Values estimated by a neural network for possibly hypothetical materials (not first-principles results)

- magnesium copper arsenide (Mg$_2$Cu$_8$As) (P4/mmm): ML-r²SCAN v$_l$ 4.76 km/s
- Y$_4$CoPd$_3$ intermetallic (Fd$\bar{3}$m): ML-r²SCAN v$_l$ 4.36 km/s
- Ni$_2$RhCu intermetallic (Cmmm): ML-r²SCAN v$_l$ 5.82 km/s
- ScRhGa$_5$ intermetallic (P4/mmm): ML-r²SCAN v$_l$ 4.91 km/s
- BaBiSb (P21/m): ML-r²SCAN+rVV10 v$_l$ 2.93 km/s
- copper scandium nitride (Cu$_5$Sc$_5$N$_6$) (Amm2): ML-r²SCAN v$_l$ 7.17 km/s
- BiKGeS$_4$ (P2$_1$): ML-r²SCAN+rVV10 v$_l$ 3.13 km/s
- VPd$_2$Pt$_3$ intermetallic (Cmmm): ML-r²SCAN v$_l$ 4.67 km/s
- Se$_2$VS$_4$ (P1): ML-r²SCAN+rVV10 v$_l$ 3.23 km/s
- La$_4$CoAu$_3$ intermetallic (P$\bar{4}$): ML-r²SCAN v$_l$ 2.92 km/s
- In$_6$BaTe$_9$S$_9$ (Fddd): ML-r²SCAN v$_l$ 2.88 km/s
- yttrium gallium copper fluoride (YGa$_7$Cu$_8$F$_{39}$) (Pnn2): ML-r²SCAN v$_l$ 4.94 km/s
- GdTi2O5 (Pbam): ML-r²SCAN+U v$_l$ 6.71 km/s
- Ti$_4$OLi (Cmmm): ML-r²SCAN v$_l$ 7.14 km/s
- strontium molybdenum oxide (SrMo$_3$O$_7$) (R$\bar{3}$): ML-r²SCAN+U v$_l$ 5.20 km/s
- cubic neodymium iron phosphide (NdFe4P12) (Im-3, no. 204): ML-r²SCAN v$_l$ 8.09 km/s
- TiTa2 (P4/mmm): ML-r²SCAN v$_l$ 4.17 km/s
- PdSc$_3$Mg$_4$ intermetallic (P4/mmm): ML-r²SCAN v$_l$ 5.40 km/s
- Sc$_2$Au$_5$Al intermetallic (P4/mmm): ML-r²SCAN v$_l$ 3.65 km/s
- Co$_2$La$_2$Si$_2$C (C2/m): ML-r²SCAN v$_l$ 5.15 km/s
- copper vanadium sulfide (Cu$_3$VS$_4$) (P$\bar{4}$3m): ML-r²SCAN+rVV10 v$_l$ 4.56 km/s
- Mg3Zn2Sn2O9 (P4/mmm): ML-r²SCAN v$_l$ 6.97 km/s
- NiGa2AsSe2 (I-4m2): ML-r²SCAN v$_l$ 4.50 km/s
- Al$_6$KO$_2$N$_5$ (P$\bar{4}$m2): ML-r²SCAN+rVV10 v$_l$ 8.87 km/s
- Ti$_{18}$Tl$_4$Si$_6$Sn$_3$Sb (P3m1): ML-r²SCAN v$_l$ 5.53 km/s
- Lu$_4$C$_2$AsTe (P$\bar{6}$m2): ML-r²SCAN v$_l$ 4.45 km/s
- rhombohedral gallium cobalt molybdenum oxide (Ga2CoMoO6) (R3, no. 146): ML-r²SCAN+U v$_l$ 7.06 km/s
- MgAg$_2$SiO$_4$ (Pc): ML-r²SCAN v$_l$ 5.04 km/s
- Ga$_7$Al$_7$Te$_3$Se$_3$ (Ima2): ML-r²SCAN+rVV10 v$_l$ 4.14 km/s
- Y$_2$Cd$_3$AuAl$_4$ intermetallic (Pmm2): ML-r²SCAN v$_l$ 4.55 km/s
- samarium vanadium oxide (Sm$_7$V$_9$O$_{24}$) (P1): ML-r²SCAN+U v$_l$ 6.63 km/s
- Pt$_4$Ag$_3$Au$_5$ intermetallic (Cm): ML-r²SCAN v$_l$ 3.62 km/s